Estimated by a model fitted to DFT

| crystal | theory | remark | result |
|---|---|---|---|
| orthorhombic BaPd(010) grown on rock-salt LiI(111) | ML-predicted r2SCAN+rVV10 | this method failed a lab check: work of separation | work of separation (WoS) 0.6 J m-2 |
| bcc K(110) grown on cubic LiZn(110) | ML-predicted r2SCAN+rVV10 | - | work of separation (WoS) 0.7 J m-2 |
| pyrite-type CuS<sub>2</sub>(100) grown on tetragonal TiGa<sub>3</sub>(001) | ML-predicted r2SCAN+rVV10 | - | work of separation (WoS) 2.5 J m-2 |
| orthorhombic CaSO<sub>4</sub>(010) grown on rhombohedral Ba<sub>2</sub>NF(01-12) | ML-predicted r2SCAN+rVV10 | - | work of separation (WoS) 0.3 J m-2 |
| AlB2-type YbSi<sub>2</sub>(11-20) grown on hexagonal BN(0001) | ML-predicted r2SCAN+rVV10 | this method failed a lab check: work of separation | work of separation (WoS) 0.5 J m-2 |
| bcc K(100) grown on hexagonal YB<sub>2</sub>(10-11) | ML-predicted r2SCAN+rVV10 | - | work of separation (WoS) 0.7 J m-2 |
| orthorhombic BaPd(010) grown on cubic GaN(110) | ML-predicted r2SCAN+rVV10 | this method failed a lab check: work of separation | work of separation (WoS) 1.5 J m-2 |
| Pnma Ni2Si(001) on Pnnm CuSe2(010) | ML-predicted r2SCAN+rVV10 | - | work of separation (WoS) 2.3 J m-2 |
| hexagonal Ni<sub>3</sub>N(0001) grown on hexagonal Ta<sub>2</sub>AlC(0001) | ML-predicted r2SCAN+rVV10 | - | work of separation (WoS) 5.8 J m-2 |
| cubic MgAu(100) grown on cubic MgSe<sub>2</sub>(100) | ML-predicted r2SCAN+rVV10 | this method failed a lab check: work of separation | work of separation (WoS) 2.4 J m-2 |
| V(110) on FeB-type TiSi(210) | ML-predicted r2SCAN+rVV10 | this method has passed no lab check, and failed one on pairs that react | interfacial cleavage energy 4.1 J m-2 |
| hexagonal Ru(0001) grown on B2 PrMg(111) | ML-predicted r2SCAN+rVV10 | - | work of separation (WoS) 3.6 J m-2 |
| cubic CsCl(100) grown on tetragonal AgLaOS(102) | ML-predicted r2SCAN+rVV10 | - | work of separation (WoS) 0.5 J m-2 |
| Pm-3n Nb3Pt(110) on Im-3m Ta(110) | ML-predicted r2SCAN+rVV10 | - | work of separation (WoS) 4.7 J m-2 |
| cubic Nb<sub>3</sub>Ge(100) grown on orthorhombic BaH<sub>2</sub>(100) | ML-predicted r2SCAN+rVV10 | this method failed a lab check: work of separation | work of separation (WoS) 1.7 J m-2 |
| TiSi<sub>2</sub>(111) (Fddd) grown on B2 HoMg(100) | ML-predicted r2SCAN+rVV10 | - | work of separation (WoS) 3 J m-2 |